Compound  Functional  Remark  Ideal work of separation (W_sep) [J/m²]
rhombohedral MgAl₂Se₄ (0001)/orthorhombic Sb₂S₃ (100) stack  ML-r2SCAN+rVV10  this method failed a lab check  0.19